# A fitted model's guesses for possibly hypothetical materials

At the ML-r²SCAN level, Ca2Pt2Au in Immm shows a free-carrier plasma energy without interband screening of 4.5 eV.
At the ML-r²SCAN level, Ag3S2Tl in C2/m shows an elastic constant C66 of 12 GPa.